formula, space group, functional, estimated hydrostatic deformation potential of the gap (dE_g/dlnV) [eV]
Pb2CdWO6, "Fm-3m, No. 225", ML-r2SCAN, 1.24
COF, "P2_12_12_1, No. 19", ML-r2SCAN+rVV10, 0.78
Rb3VTeSeO2, "Pm, No. 6", ML-r2SCAN, -0.08
BaScAuTe2Se, Cmcm, ML-r2SCAN+rVV10, 2.09
AgCuCdF6, P-31c, ML-r2SCAN+U, 2.15
SiGeMoSO10, "P-1, No. 2", ML-r2SCAN+U, -1.05
Hg2MoO5, "P-1, No. 2", ML-r2SCAN+rVV10, 2.82
Na2SrFeV2O8, "C2/m, No. 12", ML-r2SCAN+U, 2.95